{"formula": "Zn (0001) bonded to WSi2 (110) (molybdenum disilicide type)", "xc": "ML-r2SCAN+rVV10", "remark": "this method failed a lab check", "interfacial work of separation [J/m2]": 2.02}